Surrogate-model predictions

At the ML-estimated r2SCAN+rVV10 level, the hexagonal BN(0001)/BaHfN2(001) interface shows a work of separation W_sep of 0.5 J m⁻².

According to ML-estimated r2SCAN+rVV10, the ZrSe2(0001)/SnTe(100) interface has a work of separation W_sep of 0.4 J m⁻².

According to ML-estimated r2SCAN+rVV10, the MoC(10-11)/TaNi2(001) interface has a work of separation W_sep of 4.3 J m⁻².

At the ML-estimated r2SCAN+rVV10 level, Pa-3 RuS2(100) on Pnma Sr2Sn(001) shows a work of separation W_sep of 1.2 J m⁻².

At the ML-estimated r2SCAN+rVV10 level, the PaN(100)/Al(110) interface shows a work of separation W_sep of 1.6 J m⁻².

At the ML-estimated r2SCAN+rVV10 level, the SrZn2P2(10-11)/YCuS2(100) interface shows a work of separation W_sep of 0.5 J m⁻².

According to ML-estimated r2SCAN+rVV10, the AlInAs2(001) [zincblende (100)]/IrP3(100) interface has a work of separation W_sep of 1.2 J m⁻².

According to ML-estimated r2SCAN+rVV10, the Mg(10-10)/V3S(101) interface has a work of separation W_sep of 2.1 J m⁻².

At the ML-estimated r2SCAN+rVV10 level, the Ti3InN(111)/Nb3Sn(110) interface shows a work of separation W_sep of 3.7 J m⁻².

According to ML-estimated r2SCAN+rVV10, Pnma Bi2S3(100) on P-4m2 InGaSb2(100) [zincblende (110)] has a work of separation W_sep of 0.3 J m⁻².

According to ML-estimated r2SCAN+rVV10, Pm-3m HoTl(110) on Fd-3m LaRh2(110) has a work of separation W_sep of 3.1 J m⁻².

At the ML-estimated r2SCAN+rVV10 level, the Ti2AlC(0001)/HfO2(010) (Pbca) interface (remark: this method failed a lab check: work of separation) shows a work of separation W_sep of 3.3 J m⁻².

According to ML-estimated r2SCAN+rVV10, the TiGa3(001)/LiZn(100) interface has a work of separation W_sep of 2 J m⁻².

According to ML-estimated r2SCAN+rVV10, the La2O2S(0001)/Rb2PtS2(013) interface has a work of separation W_sep of 0.7 J m⁻².

At the ML-estimated r2SCAN+rVV10 level, Fd-3m NdPt2(110) on Fd-3m HfMo2(100) shows a work of separation W_sep of 4.3 J m⁻².

According to ML-estimated r2SCAN+rVV10, P-6m2 WN(0001) on Pnma Ru4Si3(010) has a work of separation W_sep of 5.4 J m⁻².